Surrogate-model predictions

Calculations on Cu(111) on top of LaInO$_3$(010) with ML-r2SCAN+rVV10 (remark: this method failed a lab check: a work of adhesion's change between two substrates) yield a reversible work per unit area to separate the interface into two free surfaces of 2 J/m^2.
With ML-r2SCAN+rVV10, we obtain for AlB$_2$(0001) (P6/mmm) grown on Ga(001) (Cmce) a work per unit area to separate the interface into two free surfaces of 1.43 J/m^2.